## a-Al0.71Ba0.11Si0.1Hf0.08O0.644N0.594
ML-r2SCAN+rVV10 results
remark: a learned potential made the glass
Young's modulus: 148 GPa

## AgFeF4 (P4/mmm, no. 123), (001) facet, from the bulk band edges
ML-DFT-r2SCAN results
VBM depth below vacuum: 5.7 eV

## CoNi5 (P6/mmm, no. 191)
ML-DFT-r2SCAN results
B0: 215 GPa

## amorphous Ca69Al23Co8 oxide
ML-r2SCAN with HSE06's shift results
remark: a learned potential made the glass; this method failed a lab check
estimated optical band gap (Tauc): 4.4 eV

## orthorhombic trizirconium tetranitride, H_i center
an ML model of the study of a defect (r2SCAN, against HSE06's band edges) results
remark: further charges may be stable
defect formation enthalpy at mid-gap EF under the growth conditions most favourable to the defect: 0.7 eV

## Sr8SiGe3Se12S4 (P2_1, no. 4)
ML-r2SCAN+rVV10 results
effective mass of electrons: 0.7 m0

## GaTeBr (P2_13, no. 198)
ML-DFT-r2SCAN results
electronic dielectric permittivity εel (r2SCAN meta-GGA): 5.4

## a-As16Sb8Te9S67
ML-DFT-HSE06 results
remark: a learned potential made the glass
estimated Eg (without band tails): 2.1 eV

## La2Zn2S5 (Pnma)
ML-DFT-r2SCAN results
optical permittivity ε_opt: 7.1

## interface of NaTaO3 with BiAl0.25Sc0.75O3 grown on SrTiO3(001)
an ML model of a dielectric-dependent hybrid with spin–orbit coupling results
remark: this method failed a lab check
conduction-band offset (second layer minus the first layer): 0.1 eV

## Sc4MgAg3 (Pmmm, no. 47)
ML-DFT-r2SCAN results
resistivity ρ at 300 K: 35 μΩ-cm

## Cs5Rb5H2Br8 (P2_1, no. 4)
ML-r2SCAN+rVV10 results
estimated bandgap: 3.8 eV

## Y2NaTi2S7 (C2/m, no. 12)
ML-DFT-PBEsol results
B0: 55 GPa

## Nd3SnO (Pm-3m)
ML-DFT-r2SCAN results
B0: 82 GPa

## Mg4CuAg7Ge4Se16 (P-1, no. 2), at 300 K
ML-DFT-r2SCAN results
lattice thermal conductivity κ_pure of isotopically pure material: 0.4 W m⁻¹ K⁻¹

## CuGa2/diamond(100) interface
ML-r2SCAN with HSE06 band edges results
remark: this method failed a lab check
Schottky barrier to the conduction band: 4.7 eV